A fitted model's guesses for real and hypothetical materials

- Ba2CrSbO6 in Fm-3m: ML-hybrid DFT (HSE06) electronic permittivity 4.47
- YNi3 contact to gallium nitride (0001): ML-r2SCAN with HSE06 band edges (remark: this method failed a lab check) electron barrier 1.20 eV
- trigonal MgBe2N2(10-11)/rhombohedral IGZO(11-20) heterojunction: ML-r2SCAN+rVV10 with HSE06 band edges valence offset (film less substrate) 1.72 eV
- BeSiAsP in I212121, at 300 K: ML-r2SCAN+rVV10 isotopically pure lattice thermal conductivity 96 W/(m K)